Neural-network predictions for materials that may not exist.

Task: estimate the ML-HSE06 with spin–orbit coupling result for the InAlN (In content 12.5%)–AlGaN (Al content 25%) heterointerface (substrate: Al0.375Ga0.625N(0001)) (remark: this method failed a lab check).
Answer: conduction-band edge of the second layer above that of the first layer -0.3 eV